Values estimated by a neural network for real and hypothetical materials:

ML-r²SCAN run on FePd₆Pt [P4/mmm] finished: cohesive energy with SOC = 4.43 eV per atom
ML-r²SCAN run on CrIr5P [P4/mmm] finished: cohesive energy with SOC = 5.82 eV per atom
ML-r²SCAN run on VPtAl2 [P4/mmm] finished: cohesive energy with SOC = 4.95 eV per atom
ML-r²SCAN run on CaZn₂Al₅ [Immm] finished: cohesive energy with SOC = 3.03 eV per atom
ML-r²SCAN+rVV10 run on Hg₂Cd₂BeSe₅ [I-4m2] finished: cohesive energy with SOC = 2.62 eV per atom
ML-r²SCAN run on Ca₂N₂Zn₃Al [Cm] finished: cohesive energy with SOC = 3.36 eV per atom
ML-r²SCAN+rVV10 run on RuIBr₆ [C2/m] finished: cohesive energy with SOC = 2.19 eV per atom
ML-r²SCAN run on IrPd₂In₄ [I4/mmm] finished: cohesive energy with SOC = 3.78 eV per atom
ML-r²SCAN run on ZrNi₂Pt [P4/mmm] finished: cohesive energy with SOC = 5.62 eV per atom
ML-r²SCAN run on Zn₁₂Cu₂Ag₂₅Pd₃Pt₁₈ [P-62m] finished: cohesive energy with SOC = 3.57 eV per atom
ML-r²SCAN run on HfMnInMo₃Pt₂ [P6₃mc] finished: cohesive energy with SOC = 5.19 eV per atom
ML-r²SCAN run on Zr4V3MoFe4 [Amm2] finished: cohesive energy with SOC = 5.14 eV per atom
ML-r²SCAN run on Sc₂MgRh [P4/mmm] finished: cohesive energy with SOC = 4.26 eV per atom
ML-r²SCAN run on W3Zn2Rh [P4/mmm] finished: cohesive energy with SOC = 5.12 eV per atom
ML-r²SCAN run on Sr₄Au₃Te [I4/mmm] finished: cohesive energy with SOC = 3.48 eV per atom
ML-r²SCAN run on SrNiSn₃ [Cmmm] finished: cohesive energy with SOC = 3.53 eV per atom